Approximate values: calculated results with some random noise added.

For In substituting for Si in plane 4 (site 1, 4 Si neighbors) at the a-Ti0.50Si0.50/Si interface, sample 11, approximate HSE06 (Ansatz, unrelaxed) gives the ΔSBH for electrons as about 0.6 eV.
When F_i diffusion in lithium tantalate (LiTaO3) (R3c, rhombohedral, singly negative) is treated with approximate HSE, the Em (3D) is 0.5 eV.
For Se substituting for Si in plane 1 (site 1, 4 Si neighbors) at the a-Ti0.50Si0.50/Si interface, sample 20, we find the approximate HSE06 + SOC ΔSBH for electrons to be -0.35 eV.
What does approximate HSE give for the Eb (EF at the VBM, positive if bound) of a Ga–La defect pair (Ga_Al–La_Al) in alpha-alumina (R-3c)? -0.27 eV.
System: Be incorporated on Ge or Si sites at the boundary between the Ge layer and the underlying Si(001) (2D concentration of 1.69×10¹⁴ atoms per cm²); functional: approximate HSE; dopant energy on the Ge lattice site in the second Ge atomic layer from the interface, relative to the primary interface site: -0.03 eV.
If you need the segregation energy normalised per defect for a Σ17(334) grain boundary in W with Cl in hole 1 and Cl in hole 3 and its tight atom taken out, approximate r²SCAN (VASP, on a learned potential's structure, coarse mesh) gives -2.89 eV.
For amorphous HfSiO4 covered by crystalline Os, with 7 interfacial O atoms per nm² (remark: a learned potential made the glass), the unrelaxed W_sep at the approximate r²SCAN level of theory is about 0.15 J m⁻².
If you need the Em (3D) for Sb migration by the interstitial mechanism in ZnTe (F-43m, zinc-blende, charge -1) (remark: The final single points moved r2SCAN's barrier by +0.14 eV, so it depends on the k-points, or on which electronic state a run finds), approximate HSE gives about 0.4 eV.
The value we adopt for the approximate r²SCAN+rVV10 with HSE06 band edges CBM of the film relative to the substrate of La3TaO7 (001) [Cmcm] on top of MgSe2 (100) [Pa-3] is 0.52 eV.
Modelling a Ge–H defect pair (Ge_La–H_i) in hexagonal lanthanum oxide (remark: the host may rearrange around Ge_La–H_i(-2)) with approximate r²SCAN, one finds that the metastable (−/2−) defect level above the top of the valence band is 1.63 eV.
The approximate r²SCAN value of the upper-bound estimate of the three-dimensional migration energy barrier for He migration by the interstitial mechanism in GeO2 (P42/mnm, rutile, charge 0) is 2.04 eV.
Method: approximate r²SCAN; property: Em (3D); structure: C_i diffusion in aluminum nitride (AlN) (P63mc, wurtzite, doubly negative) (remark: In r2SCAN a form with the displaced host atom further from the guest, or the host further rearranged, lies up to 0.1 eV below the lowest compact form); value: about 1.68 eV.
Checked the approximate r²SCAN (VASP, relaxed) ΔSBH for electrons for Sb for Si in plane 1 (site 1, with 4 Si as neighbours) at a contact of amorphous Ni0.50Si0.50 on Si, sample 3 and got about -0.4 eV.
Evaluating the Eb (neutral defects, positive if bound) for Mg on Ga's site next to Mg on Ga's site in zinc-blende GaP (F-43m) with approximate HSE gives about 0.20 eV.
For the CBM of the film relative to the substrate of BeS (110) [F-43m] on top of KZnF3 (110) [Pm-3m], approximate r²SCAN+rVV10 with HSE06 band edges yields about 0.3 eV.
For a Zr–Zr defect pair (Zr_Al–Zr_Al) in wurtzite aluminum nitride (P63mc), approximate HSE gives the Eb (neutral defects, positive if bound) as about 2.00 eV.
The short answer is that the approximate r²SCAN+rVV10 unrelaxed work of adhesion for monolayer Bi2Se3 contacted by TaS2 is about 0.38 J m⁻².
This section concerns Bi replacing As at the interface between Al0.25Ga0.75As and the GaAs(001) substrate (2D concentration of 1.56×10¹⁴ atoms per cm²), whose energy change on moving the impurity from the main interface site to the As site in the bulk of Al0.25Ga0.75As in approximate r²SCAN is about 0.1 eV.
